Formula, Method, Unrelaxed work of separation [J/m²]
RuAl(110)–monolayer WSSe (S side down) interface, ML-r²SCAN+rVV10, 1.39
Ag(100)–monolayer Bi₂Te₃ interface, ML-r²SCAN+rVV10, 0.82
monolayer α-In2Se3 (octahedral In down) on Pb(111), ML-r²SCAN+rVV10, 0.52
Pb(100)–monolayer InSe interface, ML-r²SCAN+rVV10, 0.30
RuO₂(110)–monolayer SnO interface, ML-r²SCAN+rVV10, 1.58
TiS₂–monolayer WSSe (Se side down) interface, ML-r²SCAN+rVV10, 0.30
Bi(0001)–monolayer Sb₂Te₃ interface, ML-r²SCAN+rVV10, 0.34
Pt(110)–monolayer InSe interface, ML-r²SCAN+rVV10, 1.31
TiS₂–monolayer ZrS₃ interface, ML-r²SCAN+rVV10, 0.27
Pt₃Sn(111)–monolayer WSe₂ interface, ML-r²SCAN+rVV10, 0.79
monolayer PtS2 on Zn(10-10), ML-r²SCAN+rVV10, 0.51
Ti₂CCl₂–monolayer WSSe (S side down) interface, ML-r²SCAN+rVV10, 0.29
Ti(112̄0)–monolayer SnS interface, ML-r²SCAN+rVV10, 5.59
HfSiS–monolayer PtSe₂ interface, ML-r²SCAN+rVV10, 0.30
graphite–monolayer WSSe (S side down) interface, ML-r²SCAN+rVV10, 0.33
Zn(0001)–monolayer InSe interface, ML-r²SCAN+rVV10, 0.35
graphite–monolayer ZrS₃ interface, ML-r²SCAN+rVV10, 0.32
Ru(0001)–monolayer PdSe₂ interface, ML-r²SCAN+rVV10, 3.44
Ag(111)–monolayer WSi₂N₄ interface, ML-r²SCAN+rVV10, 0.45
Ag(111)–monolayer WS₂ interface, ML-r²SCAN+rVV10, 0.63
Ti₂CCl₂–monolayer BiOBr interface, ML-r²SCAN+rVV10, 0.22
monolayer BiOCl on Cd(0001), ML-r²SCAN+rVV10, 0.31
1T-TaS₂–monolayer MoTe₂ interface, ML-r²SCAN+rVV10, 0.34
PdTe₂–monolayer α-In₂Se₃ (octahedral In down) interface, ML-r²SCAN+rVV10, 0.33
CoSi₂(111)–monolayer α-In₂Se₃ (tetrahedral In down) interface, ML-r²SCAN+rVV10, 0.31
Ir(100)–monolayer SnO interface, ML-r²SCAN+rVV10, 2.82
monolayer BiOI on Ag(111), ML-r²SCAN+rVV10, 0.47
W(110)–monolayer GaSe interface, ML-r²SCAN+rVV10, 1.78
Sn(100)–monolayer BiOCl interface, ML-r²SCAN+rVV10, 0.27
Re(101̄0)–monolayer phosphorene interface, ML-r²SCAN+rVV10, 4.82
HfTe₂–monolayer WS₂ interface, ML-r²SCAN+rVV10, 0.26
NbN(100)–monolayer ZrS₂ interface, ML-r²SCAN+rVV10, 1.72